Estimated by a model fitted to DFT

estimated HSE06 run on α-Al2O3, vacant O site and a single K interstitial side by side finished: binding energy (positive if they attract) (Fermi level at the valence band's top) = -0.25 eV
ML-predicted HSE06 run on 4H-SiC, tellurium at a silicon site beside chlorine replacing a carbon atom finished: pair binding energy (Cl_C(+1) + Te_Si(0) → Cl_C–Te_Si(+1)) = 1.74 eV
surrogate HSE06 run on bixbyite In2O3 (space group Ia-3), H_i interstitial beside a Be_i interstitial finished: binding energy for all-neutral constituents = -0.23 eV
estimated HSE06 run on monoclinic HfO2, N_O-Si_O complex finished: binding energy (positive if they attract) (Fermi level at the conduction band's bottom) = -0.33 eV
ML-estimated HSE06 run on wurtzite ZnO, I on the O site beside Cu in place of one Zn atom finished: binding energy (attraction positive) for Cu_Zn(0) + I_O(+1) + e⁻ → Cu_Zn–I_O(0) = 0.96 eV
ML-predicted HSE06 run on wurtzite GaN, nearest-neighbor pair of a F_i interstitial and a Cl atom at an interstitial site finished: binding energy associated with Cl_i(+1) + F_i(0) → Cl_i–F_i(+1) = 1.06 eV
ML-estimated HSE06 run on β-Ga2O3, single N interstitial next to a single Zn atom replacing Ga finished: complex binding energy for total charge +3 = 0.26 eV
ML-HSE06 run on m-ZrO2, substitutional Ge on the Zr site with substitutional Li on the Zr site as its nearest neighbour finished: binding energy (positive if they attract) (Ge_Zr(0) + Li_Zr(0) → Ge_Zr–Li_Zr(0)) = 0.75 eV
ML-HSE06 run on HfZrO4 (space group Pc), Br_O-S_O pair, an ordered alloy finished: complex binding energy with E_F at mid-gap = 0.38 eV
ML-predicted HSE06 run on 2H-AlN, Sc occupying one Al site next to As substituting for N finished: binding energy associated with As_N(+1) + Sc_Al(0) → As_N–Sc_Al(+1) = 0.17 eV
estimated HSE06 run on CuAu-I ordered InGaAs2, In monovacancy and the Li interstitial on neighbouring sites, an ordered alloy finished: binding energy at E_F = mid-gap = 0.84 eV
ML-estimated HSE06 run on anatase TiO2 (space group I41/amd), 1NN complex of one Sn atom in place of a host Ti atom with In at a site normally held by Ti finished: binding energy (positive if they attract) (In_Ti(+1) + Sn_Ti(0) → In_Ti–Sn_Ti(+1)) = 0.05 eV